Estimates from a network trained on simulations for real and hypothetical materials (not simulated directly):

Formula, Symmetry, Method, η_max of an ideal 0.5 μm thick solar cell (direct transitions only) [%]
K2CeBiSe4, P2/m, ML-r2SCAN+rVV10 shifted to the HSE06 gap, 5.1
CaSnS2, Pmc2_1, ML-r2SCAN+rVV10 shifted to the HSE06 gap, 24.7
HfGeI6, P-31c, ML-r2SCAN+rVV10 shifted to the HSE06 gap, 7.7
Ca5PtSe4, I4/mmm, ML-r2SCAN+rVV10 shifted to the HSE06 gap, 24.7
FeAlCr4S8, C2/c, ML-r2SCAN shifted to the HSE06 gap, 24.4
AgZnCrF6, P-31c, ML-r2SCAN+U shifted to the HSE06 gap, 0.0
K5NaO2Te, P4/mmm, ML-r2SCAN+rVV10 shifted to the HSE06 gap, 14.7
Rb2SiW3O12, C2, ML-r2SCAN shifted to the HSE06 gap, 0.0
ordered SrSe0.8Te0.2, Immm, ML-r2SCAN+rVV10 shifted to the HSE06 gap, 2.0
Ba5Tl3F19, I4/m, ML-r2SCAN+U shifted to the HSE06 gap, 0.0
Cs2UMn3GeI5Br9, P-1, ML-r2SCAN+U shifted to the HSE06 gap, 7.3
SrSi4O9, P321, ML-r2SCAN shifted to the HSE06 gap, 0.0
Sr3MnSb2O9, P-3m1, ML-r2SCAN+U shifted to the HSE06 gap, 12.0
SrGa12O19, P6_3mc, ML-r2SCAN shifted to the HSE06 gap, 0.0
CsNaAc2O4, Cmcm, ML-r2SCAN shifted to the HSE06 gap, 0.0
SiH4, P2_12_12_1, ML-r2SCAN+rVV10 shifted to the HSE06 gap, 0.1